# Output of a DFT surrogate for real and hypothetical materials

According to ML-DFT (r2SCAN), orthorhombic Sr3ZrO4 (space group #42) has a density of states effective mass for electrons of 1.21 m_0.